Rough figures, taken from calculations and perturbed at random

Crystal & Space group & Case & Method & Remark & Result \\
\hline
AlAs & F-43m & In interstitial [+3], zinc-blende & approximate r2SCAN & - & rate-limiting migration barrier (in all three dimensions) 1.41 eV \\
BAs & F-43m & +1 state of Ag_int, zinc-blende & approximate r2SCAN & - & migration enthalpy (in all three dimensions) 1 eV \\
HfSiO4 & I41/amd & H interstitial [+1], zircon-type & approximate r2SCAN & - & migration barrier (along [0 0 1]) 0.28 eV \\
Si & - & He interstitial with charge 0, diamond-cubic & approximate r2SCAN & - & migration barrier (in all three dimensions) 0.26 eV \\
TaN & P-6m2 & vacancy-mediated F_N (V_N partner), WC-type & approximate r2SCAN & - & hopping barrier for long-range diffusion (within the (0 0 1) plane) 3.52 eV \\
SiC & P63mc & N_C–V_C complex carrying total charge -1, 4H & approximate r2SCAN & - & kinetic barrier to long-range diffusion (within the (0 0 1) plane) 3.55 eV \\
Cu2O & - & Na on interstitial sites, q = +1, cuprite & approximate HSE06 & - & migration barrier (in all three dimensions) 0 eV \\
zinc-blende GaAs & - & Te on As moving with a neighbouring V_As in the -2 charge state & approximate HSE06 & - & energy barrier for diffusion (excluding formation) (in all three dimensions) 3.65 eV \\
SiO2 & P3221 & migration of interstitial phosphorus, α-quartz, charge +1 & approximate HSE06 & The lowest form's or the saddle's largest moves, in the smaller cell and then in HSE06, add up to over 0.8 Å, so HSE06's value is less sure & rate-limiting migration barrier (along [0 0 1]) 1.16 eV \\
TiO2 & - & S_O bound to a nearest-neighbour O vacancy in the +2 charge state, anatase & approximate HSE06 & - & migration energy (in all three dimensions) 2.18 eV \\
C & Fd-3m & Al migration by the interstitial mechanism, diamond-cubic, charge +3 & approximate HSE06 & - & activation energy for migration (in all three dimensions) 1.98 eV \\
HfZrO4 & Pc & migration of interstitial S, ordered ferroelectric, charge +2 & approximate r2SCAN & - & migration barrier (along [1 0 0]) 1.7 eV \\
Si3N4 & P63/m & -1 state of interstitial P atoms, β-phase & approximate r2SCAN & - & rate-limiting migration barrier (along [0 0 1]) 0.97 eV \\
fcc Al & - & Cr_Al–V_Al complex & approximate r2SCAN & The lowest form has the vacancy as far from the guest as the definition allows, so they may repel, and be kept together only by the definition & migration energy (in all three dimensions) 1.2 eV \\
BN & F-43m & Fe_B–V_B complex [-3], zinc-blende, unpaired electrons: 1 & approximate r2SCAN & - & migration enthalpy (in all three dimensions) 4.7 eV \\
Al2O3 & R-3c & +2 state of Mg_i, corundum & approximate r2SCAN & - & activation energy for migration (in all three dimensions) 3.06 eV \\
InGaZnO4 & - & mobile interstitial Mg in the +2 charge state, ordered crystalline & approximate HSE06 & - & rate-limiting migration barrier (along [0 1 0]) 0.94 eV \\
CdTe & - & Zr interstitial in the +2 charge state, zinc-blende, unpaired electrons: 2 & approximate r2SCAN & The search reached its limit of time before it had tried every likely hop, so a lower path is likelier than usual; If the spin changes on the way, to 0 unpaired electrons, the barrier in r2SCAN could be as low as 0.86 eV & hopping barrier for long-range diffusion (in all three dimensions) 1.38 eV \\
MgO & Fm-3m & Cu on interstitial sites in charge state +1, rock-salt & approximate r2SCAN & - & migration barrier (in all three dimensions) 0.21 eV \\
rhombohedral YOF & - & Fe_int with charge +1, unpaired electrons: 3 & approximate HSE06 & - & long-range migration barrier (within the (0 0 1) plane) 2.22 eV \\
BeO & P63mc & vacancy-assisted S on O sites (with V_O) carrying total charge +2, wurtzite & approximate HSE06 & - & energy barrier for diffusion (excluding formation) (within the (0 0 1) plane) 2.07 eV \\